Ho12Cr2Ni10O31 (P-3m1) by ML-r2SCAN meta-GGA (remark: 4f moments left out) -> magnon bandwidth 64 meV
Zr4Os7Ge6 (Im-3m) by ML-r2SCAN meta-GGA -> imaginary part of the interband dielectric function at 1 eV 14.9